Machine-learning estimates for known or invented materials.

an ML model of the study of a defect (r²SCAN+rVV10, against HSE06's band edges, with one trapped carrier's self-interaction removed) run on Al3AsP2 in Cmc2_1, point defect Se_{P} (remark: further charges may be stable) finished: E_form (mid-gap Fermi level, growth conditions favoring the defect) = -0.07 eV
ML-r²SCAN with HSE06 band edges run on CsLaSe2 in I-42d, point defect Mg_{La}, under the most favorable growth conditions for the defect (remark: further charges may be stable) finished: ΔHf (EF = E_VBM + Eg/2) = 0.51 eV
ML-r²SCAN with HSE06 band edges run on BaBi2B4O10 in P2_1/c, point defect Cl_{O}, under the most favorable growth conditions for the defect (remark: further charges may be stable) finished: ΔHf (EF = E_VBM + Eg/2) = 1.82 eV
ML-r²SCAN+rVV10 with HSE06 band edges run on ordered Cd0.2Zn0.8Te0.8S0.2 in Imm2, point defect Pd_{Zn}, under the most favorable growth conditions for the defect (remark: further charges may be stable) finished: ΔHf (EF = E_VBM + Eg/2) = 1.06 eV
ML-r²SCAN with HSE06 band edges run on ZnAlAsSe in R3m, Pd on Zn's site, in the growth that favours it most (remark: further charges may be stable) finished: ΔHf (EF = E_VBM + Eg/2) = 1.75 eV
ML-r²SCAN with HSE06 band edges run on K2Zn(H2P2O7)2·2H2O in P-1, O vacancy, in the growth that favours it most (remark: further charges may be stable) finished: ΔHf (EF = E_VBM + Eg/2) = 1.78 eV
ML-r²SCAN with HSE06 band edges run on SmYBe2Si2N6 in Cc, Y on Be's site, in the growth that favours it most (remark: further charges may be stable) finished: ΔHf (EF = E_VBM + Eg/2) = 1.85 eV
ML-r²SCAN with HSE06 band edges run on Mg2ZnSeS2 in Cmc21, F on S's site, in the growth that favours it most (remark: further charges may be stable) finished: ΔHf (EF = E_VBM + Eg/2) = 1.01 eV
ML-r²SCAN with HSE06 band edges run on MgAs4 in P4_12_12, point defect Si_{As}, under the most favorable growth conditions for the defect (remark: further charges may be stable) finished: ΔHf (EF = E_VBM + Eg/2) = 0.75 eV
ML-r²SCAN with HSE06 band edges run on magnesium metagermanate (MgGeO3) in C2/c, point defect Fe_{O}, under the most favorable growth conditions for the defect (remark: further charges may be stable) finished: ΔHf (EF = E_VBM + Eg/2) = 2.88 eV
ML-r²SCAN with HSE06 band edges run on BaZn2P2 in P-3m1, point defect P_{Ba}, under the most favorable growth conditions for the defect (remark: further charges may be stable) finished: ΔHf (EF = E_VBM + Eg/2) = 1.98 eV
ML-r²SCAN with HSE06 band edges run on MgPTe3 in R-3, point defect Te_{Mg}, under the most favorable growth conditions for the defect (remark: further charges may be stable) finished: ΔHf (EF = E_VBM + Eg/2) = 0.97 eV